These calculated values have been blurred a little, so none is exact

We ran approximate HSE06 on Ge on Zr's site next to interstitial F in monoclinic ZrO2 (remark: Ge_Zr–F_i(+2) can rearrange into a lower defect; Ge_Zr–F_i can rearrange into a lower defect; the host may rearrange around Ge_Zr–F_i(+2); F_i(+1) can rearrange into a lower defect; F_i can rearrange into a lower defect) and found that its binding energy associated with Ge_Zr(+1) + F_i(+1) → Ge_Zr–F_i(+2) is 0.21 eV. We ran approximate HSE06 on La on the Hf sublattice and Ta at a site normally held by Hf on neighbouring sites in HfO2 (Pca21) (remark: some electrons of La_Hf–Ta_Hf(-4) may be the host's own; La_Hf–Ta_Hf(-4) may not be converged; some electrons of Ta_Hf(-3) may be the host's own) and found that its association energy for La_Hf(-1) + Ta_Hf(-3) → La_Hf–Ta_Hf(-4) is -0.45 eV. We ran approximate HSE06 on Ca on the Ga sublattice directly beside one S atom in place of a host N atom in wurtzite GaN and found that its binding energy of the neutral pair is 3.33 eV. We ran approximate HSE06 on the +2 state of Cu on interstitial sites in HfSiO4 (I41/amd) (zircon-type, unpaired electrons: 1) and found that its hopping barrier for long-range diffusion (along [0 0 1]) is 0.12 eV.